Estimated by a model fitted to DFT

At the estimated hybrid DFT (HSE06) level, a Zn–B defect pair (Zn_{Ti}–B_{Ti}) in anatase (TiO₂) (remark: shallow levels aren't counted) shows a donor level (+/0) above E_v of 0.81 eV.

According to estimated hybrid DFT (HSE06), a Ni–S defect pair (Niᵢ–S_{O}) in tetragonal rutile SnO₂ (remark: shallow levels aren't counted) has a donor level (+/0) above E_v of 2.5 eV.

At the surrogate hybrid DFT (HSE06) level, B on Zr's site next to Be on Zr's site in HfZrO4 (Pc) (an ordered alloy) shows a binding energy of the complex (isolated defects minus complex) for B_{Zr}× + Be_{Zr}• -> (B_{Zr}-Be_{Zr})• of 1.49 eV.

At the ML-estimated hybrid DFT (HSE06) level, S on O's site next to interstitial Cr in alpha-quartz SiO2 (P3221) (remark: shallow levels aren't counted) shows a double donor level (2+/+) above E_v of 2.58 eV.

According to ML-predicted hybrid DFT (HSE06), a Na–Pd defect pair (Naᵢ–Pd_{Si}) in Si-I (remark: shallow levels aren't counted) has an acceptor level (0/-) below E_c of 0.2 eV.

According to ML-hybrid DFT (HSE06), Cl on S's site next to interstitial O in zinc-blende ZnS (F-43m) has a binding energy of the complex (isolated defects minus complex) for neutral pair from neutral constituents of 0.84 eV.

At the ML-estimated hybrid DFT (HSE06) level, Mn on Y's site next to interstitial Li in cubic Y2O3 (Ia-3) shows a binding energy of the complex (isolated defects minus complex) for Mn_{Y}•• + Liᵢ• -> (Mn_{Y}-Liᵢ)••• of -0.13 eV.

At the ML-predicted hybrid DFT (HSE06) level, a Si–Mo defect pair (Si_{Ga}–Mo_{Ga}) in beta-Ga₂O₃ shows a binding energy of the complex (isolated defects minus complex) for neutral pair from neutral constituents of 0 eV.

At the ML-predicted hybrid DFT (HSE06) level, a Zr–Se defect pair (Zr_{Ga}–Se_{As}) in zincblende GaAs shows a binding energy of the complex (isolated defects minus complex) for neutral pair from neutral constituents of 0.17 eV.

At the estimated hybrid DFT (HSE06) level, vacancy-mediated Be diffusion on the Hf sublattice in orthorhombic HfO₂ (hafnium oxide) (Pca2₁) (polar orthorhombic, charge state -6) shows a migration barrier of 2.06 eV.

At the ML-hybrid DFT (HSE06) level, a vacancy–Be defect pair (V_{Ge}–Be_{Ge}) in rutile GeO₂ shows a binding energy of the complex (isolated defects minus complex) for Be_{Ge}′ + V_{Ge}× -> (Be_{Ge}-V_{Ge})′ of 1.21 eV.

At the estimated hybrid DFT (HSE06) level, Sn on Ti's site next to interstitial Cr in tetragonal SrTiO3 (I4/mcm) (remark: shallow levels aren't counted) shows a double donor level (2+/+) above E_v of 2.11 eV.

According to surrogate hybrid DFT (HSE06), a Cl–As defect pair (Cl_{N}–As_{B}) in h-BN (remark: shallow levels aren't counted) has an acceptor level (0/-) above E_v of 4.49 eV.

At the ML-predicted hybrid DFT (HSE06) level, Fe on Al's site next to a vacancy of O in α-Al2O3 (R-3c) (remark: shallow levels aren't counted) shows a double acceptor level (-/2-) above E_v of 7.07 eV.

According to ML-estimated DFT (r2SCAN), interstitial Al diffusion in cubic Cu₂O (copper oxide) (Pn3̄m) (cuprite, charge state +3) has a migration barrier of 0.74 eV.

At the ML-estimated hybrid DFT (HSE06) level, an Y–C defect pair (Y_{Zn}–C_{Zn}) in wurtzite ZnO (remark: shallow levels aren't counted) shows a transition level (3+/+) above E_v of 1.69 eV.

According to ML-predicted hybrid DFT (HSE06), a Cl–Al defect pair (Cl_{C}–Al_{Si}) in 4H-SiC (P6₃mc) has a binding energy of the complex (isolated defects minus complex) for Al_{Si}′ + Cl_{C}′ -> (Al_{Si}-Cl_{C})′′ of 0.58 eV.

According to ML-estimated hybrid DFT (HSE06), Hf on Ga's site next to Sc on Ga's site in wurtzite GaN (P63mc) has a binding energy of the complex (isolated defects minus complex) for E_F at the CBM of 0.1 eV.

According to ML-estimated hybrid DFT (HSE06), a Ti–In defect pair (Ti_{Zr}–In_{Zr}) in monoclinic ZrO₂ (P2₁/c) has a binding energy of the complex (isolated defects minus complex) for In_{Zr}× + Ti_{Zr}× -> (In_{Zr}-Ti_{Zr})× of 0.22 eV.

At the ML-hybrid DFT (HSE06) level, a Zr–Ga defect pair (Zr_{Mg}–Ga_{Mg}) in rocksalt MgO shows a binding energy of the complex (isolated defects minus complex) for Ga_{Mg}• + Zr_{Mg}•• -> (Ga_{Mg}-Zr_{Mg})••• of -0.71 eV.

According to ML-predicted DFT (r2SCAN), interstitial Fe diffusion in tetragonal SnO (tin oxide) (P4/nmm) (tetragonal, charge state +3) has a migration barrier of 0.74 eV.

At the ML-hybrid DFT (HSE06) level, a N–vacancy defect pair (Nᵢ–V_{Te}) in sphalerite-type CdTe (remark: shallow levels aren't counted) shows a transition level (+/-) above E_v of 1.31 eV.

According to ML-estimated hybrid DFT (HSE06), vanadium in an interstitial position paired with substitutional Ru on the Si site in zincblende SiGe (alloy in an ordered configuration) (remark: shallow levels aren't counted) has a double donor level (2+/+) above E_v of 0.04 eV.

According to estimated hybrid DFT (HSE06), a Sn–Ba defect pair (Sn_{Si}–Ba_{Si}) in β-Si₃N₄ (remark: shallow levels aren't counted) has a double donor level (2+/+) above E_v of 0.07 eV.